Estimates, from a fitted model

The ML-estimated refractive index of Ta0.34Nb0.66BO4 is 2.51 at ambient temperature.